Estimates from a network trained on simulations (not first-principles results):

compound & space group & functional & hole effective mass [m_0] \\
\hline
Sc$_2$MgHfTmLiSe$_8$ & R-3m, #166 & ML-r2SCAN+rVV10 & 0.7 \\